K2Li2TiS4 [P42/mcm] by ML-r2SCAN+rVV10 shifted to the HSE06 gap => refractive index along the c axis at 589 nm 2.1
CsBeSb [P4/nmm] by ML-r2SCAN+rVV10 shifted to the HSE06 gap => refractive index along the c axis at 589 nm 3.1